Surrogate-model predictions for possibly hypothetical materials (not first-principles results)

Calculations on B3 Na1 S5 (space group P1̄) with ML-HSE06 yield an estimated E_gap of 3.6 eV.
With ML-HSE06, we obtain for Co2 Li1 N3 Sr2 (space group C2/c) an estimated E_gap of 1.6 eV.
Calculations on F8 Na2 Ra1 Th1 (space group C2) with ML-HSE06 yield an estimated E_gap of 8.7 eV.
With ML-HSE06, we obtain for Al6 In2 Mn15 Sb4 Ti5 (space group P1) an estimated E_gap of 0.0 eV.
Calculations on Be3 Mg1 O4 (space group Cc) with ML-HSE06 yield an estimated E_gap of 7.3 eV.
With ML-HSE06, we obtain for Al1 B26 C6 Li1 Mg1 N20 (space group P312) an estimated E_gap of 2.0 eV.
Calculations on K1 O6 V1 W1 (space group Cc) with ML-DD-r²SCANH with spin-orbit coupling yield an estimated E_gap of 4.5 eV.
Calculations on B1 P9 Se2 Si3 (space group Pbcm) with ML-HSE06 yield an estimated E_gap of 1.8 eV.
Calculations on Cs1 Pr1 Te3 Zn1 (space group Cmcm) with ML-HSE06 (remark: 4f levels left out) yield an estimated E_gap of 2.0 eV.
With ML-HSE06, we obtain for La1 Ru1 (space group Pm3̄m) an estimated E_gap of 0.0 eV.
Calculations on K1 O4 Sc1 Zr1 (space group Pmc2₁) with ML-HSE06 yield an estimated E_gap of 5.3 eV.
With ML-HSE06, we obtain for C12H9F6As4P (space group P21) an estimated E_gap of 3.4 eV.